Output of a DFT surrogate for possibly hypothetical materials (not first-principles results)

crystal; space group; method; remark; estimated E_g [eV]
BaB2O3(OH)2; P31m; ML-DFT-HSE06; -; 7.15
W4P7O24; P-1; ML-DFT-HSE06; -; 1.15
MoIn14O24; P-1; ML-G0W0 with spin-orbit coupling; -; 3.19
Ti3CoMgO8; C2/m; ML-DFT-HSE06; -; 3.36
ThFe2KO8; I-4m2; ML-DFT-HSE06; -; 2.49
Mg2CaF6; C2/m; ML-HSE06+D3; -; 9.41
K2Na2Mn4CoO9; Cm; ML-DFT-HSE06; -; 2.57
Cu2LiPO4; C2/c; ML-DFT-HSE06; -; 2.97
NbFr2Br2Cl4; I4/mmm; ML-DFT-HSE06; -; 1.40
Cu3In2Mg2Sr3Se3F9; P-1; ML-DFT-HSE06; -; 1.84
Cs2Si2TeN2O5; C2; ML-DFT-HSE06; -; 4.01
Zr7Sb6Os3Pt4Pb; R3m; ML-DFT-HSE06; -; 1.29
zinc indium selenide; I-42m; ML-DFT-HSE06; -; 1.78
In4SiSnSbS10; P1; ML-DFT-HSE06; -; 1.67
Si37S35; P3m1; ML-DD-r²SCANH; -; 1.86
CoNb5Tb2B3O10; R3m; ML-DFT-HSE06; 4f levels left out; 0.37
C7H12N4O5; P21; ML-DFT-HSE06; -; 5.14
Al2ZnAg4La; R-3m; ML-DFT-HSE06; -; 0.00
Mo2Hf3Ca6Na8Se22; R-3; ML-DFT-HSE06; -; 0.90
lanthanum fluorosulfide; P3c1; ML-DFT-HSE06; -; 3.47
Li2KBO3; P21/m; ML-DD-r²SCANH with spin-orbit coupling; -; 8.75
AgZn2As3O12; R-3c; ML-DFT-HSE06; -; 1.32
Zr2Ni4GaSb3; P-4m2; ML-DFT-HSE06; -; 0.00
Ta2Y2KRbO6F6; Imm2; ML-DFT-HSE06; -; 5.72